Estimates for ideal, clean interfaces

crystal; functional; remark; work of separation [J/m²]
ZrCoBi (100) [F-43m]/NdOCl (001) [P4/nmm] junction; estimated r2SCAN+rVV10; -; 0.6
Fm-3m CoSi2(111) on P63/mmc BaAgSb(0001); estimated r2SCAN+rVV10; this method failed a lab check: work of separation; 0.88
ZrRh3 (111) [Pm-3m]/NdSF (001) [P4/nmm] junction; estimated r2SCAN+rVV10; this method failed a lab check: work of separation; 2.03
P63/mmc Mo2GaC(0001) on P-3m1 SrMg2As2(0001); estimated r2SCAN+rVV10; this method failed a lab check: work of separation; 2.1
TbTe (100) [Fm-3m]/Ti (10-11) [P6_3/mmc] junction; estimated r2SCAN+rVV10; -; 2.02
P6/mmm TaB2(10-11) on P63/mmc Hf2S(0001); estimated r2SCAN+rVV10; -; 4.4
Pnnm PtGe2(110) on P3121 AlPO4(0001); estimated r2SCAN+rVV10; this method failed a lab check: work of separation; 0.92
Pnma PrScO3(100) on Pnma CaZrO3(100); estimated r2SCAN+rVV10; -; 2.96
W (110) [Im-3m]/Ta4N5 (001) [I4/m] junction; estimated r2SCAN+rVV10; -; 3.47
V3Sn (110) [Pm-3n]/TiB2 (10-11) [P6/mmm] junction; estimated r2SCAN+rVV10; -; 5.07
TaRu (101) [P4/mmm]/PdCu3 (100) [Pm-3m] junction; estimated r2SCAN+rVV10; -; 4.05
NbGa3 (112) [I4/mmm]/Ir (100) [Fm-3m] junction; estimated r2SCAN+rVV10; -; 4.77
Mo (110)/Sb2O3 (100) (valentinite type) interface; estimated r2SCAN+rVV10; this method failed a lab check: a work of adhesion's change between two substrates; 0.87
Nb3B2 (100) [P4/mbm]/Y2Si2O7 (110) [C2/m] junction; estimated r2SCAN+rVV10; this method failed a lab check: work of separation; 1.77
YMg (110) [Pm-3m]/BaB2Se6 (001) [Cmce] junction; estimated r2SCAN+rVV10; this method failed a lab check: work of separation; 2.48
Zr (0001) [P6_3/mmc]/AlInP2 (001) [P-4m2] [zincblende (100)] junction; estimated r2SCAN+rVV10; this method failed a lab check: work of separation; 2.57
Al (111) [Fm-3m]/PdTe (0001) [P6_3/mmc] junction; estimated r2SCAN+rVV10; -; 2.62
ZnFe2O4 (110) [Fd-3m]/InP (110) [F-43m] junction; estimated r2SCAN+rVV10; -; 1.25
I4/mmm La2BiO2(101) on P-3m1 SnS2(0001); estimated r2SCAN+rVV10; this method failed a lab check: work of separation; 0.97
ZnF2 (100) [P4_2/mnm]/GaSb (100) [F-43m] junction; estimated r2SCAN+rVV10; -; 0.43
ScRh3 (111) [Pm-3m]/In (101) [I4/mmm] junction; estimated r2SCAN+rVV10; -; 2.86
P63/mmc InGaO3(0001) on P63/mmc WSe2(0001); estimated r2SCAN+rVV10; -; 0.23
Tc (0001) [P6_3/mmc]/Li (100) [Im-3m] junction; estimated r2SCAN+rVV10; -; 2.23
Pt (111) [Fm-3m]/Ba3V2O8 (0001) [R-3m] junction; estimated r2SCAN+rVV10; this method failed a lab check: work of separation; 0.58